Within ML-r²SCAN, CaCu₂Fe₃ (No. 123) is found to have a reflectance (550 nm) of 56.5 %.